Surrogate-model predictions for known or invented materials (not calculations).

[ML-r2SCAN] Hf4Zr2P3 (P-3m1): resistivity at 300 K = 52 μΩ cm